Machine-learning estimates, not calculations

## tetragonal HfSiS (001)/cubic calcium oxide (100) stack
ML-predicted r2SCAN+rVV10 results
remark: this method failed a lab check: work of separation
work of separation W_sep: 0.6 J m-2